Machine-learning estimates, not calculations

P6_3/mmc PtSb(10-11)/Fm-3m LaH2(111) was studied in estimated r2SCAN+rVV10, where its work of separation equals 2.3 J/m². Cmcm NiB(111) on P-6m2 WC(10-10) was studied in estimated r2SCAN+rVV10, where its work of separation equals 3.6 J/m². Within estimated r2SCAN+rVV10, P-42_1c Pd4S(110)/I-4 ZnAl2Se4(100) (remark: this method failed a lab check: work of separation) is found to have a work of separation of 1.3 J/m². Within estimated r2SCAN+rVV10, P2_1/m TaSe3(10-1)/C2/m CoGe(100) is found to have a work of separation of 0.6 J/m². Within estimated r2SCAN+rVV10, Fddd TiGe2(010)/R-3 ZnTiO3(0001) (remark: this method failed a lab check: work of separation) is found to have a work of separation of 1.1 J/m². Within estimated r2SCAN+rVV10, Pm-3m TbHg(110)/Pnnm OsSb2(010) (remark: this method failed a lab check: work of separation) is found to have a work of separation of 2 J/m².